Rough figures, taken from calculations and perturbed at random

* BN (space group F-43m), Be on B's site next to O on N's site: approximate HSE06 hybrid DFT association energy (isolated defects minus complex) for n-type limit, EF = Ec 0.51 eV
* hexagonal gallium(III) nitride, Mn–As defect pair (Mn_Ga–As_N): approximate HSE06 hybrid DFT association energy (isolated defects minus complex) for neutral pair from neutral constituents 0.78 eV
* β-trisilicon tetranitride, vacancy–O defect pair (v_Si–O_N): approximate HSE06 hybrid DFT (remark: O_N–v_Si can rearrange into a lower defect; v_Si(-4) may not be converged; v_Si can rearrange into a lower defect) association energy (isolated defects minus complex) for (O_N-v_Si)⁻³ formed from O_N⁺¹ + v_Si⁻⁴ 4.94 eV
* zinc blende gallium(III) arsenide (space group F-43m), Cu–B defect pair (Cu_Ga–B_Ga): approximate HSE06 hybrid DFT association energy (isolated defects minus complex) for EF = Ev + Eg/2 0.02 eV
* polar orthorhombic hafnium dioxide (space group Pca21), Si–N defect pair (Si_Hf–N_O): approximate HSE06 hybrid DFT (remark: N_O–Si_Hf(+5) has rearranged away from the named sites; N_O–Si_Hf(+5) may not be converged; the host may rearrange around N_O(+5); N_O(+5) may not be converged) association energy (isolated defects minus complex) for (N_O-Si_Hf)⁺⁵ formed from N_O⁺⁵ + Si_Hf⁰ 3.09 eV
* diamond-cubic germanium (space group Fd-3m), As–As defect pair (As_Ge–As_Ge): approximate HSE06 hybrid DFT association energy (isolated defects minus complex) for EF = Ev + Eg/2 -0.56 eV
* 2H-molybdenum(IV) sulfide, Cl–C defect pair (Cl_S–C_S): approximate HSE06 hybrid DFT association energy (isolated defects minus complex) for (C_S-Cl_S)⁻¹ formed from C_S⁻¹ + Cl_S⁰ 1.08 eV
* bixbyite In2O3 (space group Ia-3), Ga on In's site next to interstitial H: approximate HSE06 hybrid DFT association energy (isolated defects minus complex) for neutral pair from neutral constituents -0.25 eV